Machine-learning estimates, not calculations

When hexagonal Ti2AlC(0001)/hexagonal Mg(10-10) is calculated with ML-r2SCAN+rVV10, the ideal work of separation (W_sep) is 2.7 J/m².